- Ba8 O18 W4 Y3 in Pm-3m: ML-DFT-r2SCAN transverse sound speed 2.97 km/s